Surrogate-model predictions for materials that may not exist (not first-principles results)

GdSr2F7 [#63]; ML-r²SCAN shifted to the HSE06 gap; estimated absorption threshold measured from the band-gap energy 0.202 eV
Cu2BiAgF8 [#97]; ML-r²SCAN shifted to the HSE06 gap; estimated absorption threshold measured from the band-gap energy 0.031 eV
Zn2PbTl3F9 [#164]; ML-r²SCAN shifted to the HSE06 gap + spin-orbit coupling; estimated absorption threshold measured from the band-gap energy 0.131 eV
TcK5Te5 [#12]; ML-r²SCAN shifted to the HSE06 gap; estimated absorption threshold measured from the band-gap energy 0.070 eV
C2H5O3Re [#14]; ML-r²SCAN+rVV10 shifted to the HSE06 gap; estimated absorption threshold measured from the band-gap energy 0.051 eV
C2H6NI2 [#2]; ML-r²SCAN+rVV10 shifted to the HSE06 gap; estimated absorption threshold measured from the band-gap energy 0.074 eV
SnAcKSe4 [#6]; ML-r²SCAN shifted to the HSE06 gap; estimated absorption threshold measured from the band-gap energy 0.240 eV
In2ZnBa4As6H2F16 [#132]; ML-r²SCAN+rVV10 shifted to the HSE06 gap; estimated absorption threshold measured from the band-gap energy 0.265 eV
U3HfFr2O12 [#166]; ML-r²SCAN shifted to the HSE06 gap; estimated absorption threshold measured from the band-gap energy 0.380 eV
SnInAsSe [#156]; ML-r²SCAN+rVV10 shifted to the HSE06 gap; estimated absorption threshold measured from the band-gap energy 0.218 eV
H14C16SeS3 [#2]; ML-r²SCAN+rVV10 shifted to the HSE06 gap; estimated absorption threshold measured from the band-gap energy 0.072 eV
C21H30AuF6Sb [#146]; ML-r²SCAN+rVV10 shifted to the HSE06 gap; estimated absorption threshold measured from the band-gap energy 0.082 eV
PuInO2Br2 [#99]; ML-r²SCAN+rVV10 shifted to the HSE06 gap; estimated absorption threshold measured from the band-gap energy 0.144 eV
C9H6N12S4Ga4 [#160]; ML-r²SCAN+rVV10 shifted to the HSE06 gap; estimated absorption threshold measured from the band-gap energy 0.106 eV
RbTaO5H4 [#2]; ML-r²SCAN shifted to the HSE06 gap; estimated absorption threshold measured from the band-gap energy 0.114 eV
Rb2BiScTe4 [P2/m]; ML-r²SCAN+rVV10 shifted to the HSE06 gap; estimated absorption threshold measured from the band-gap energy 0.244 eV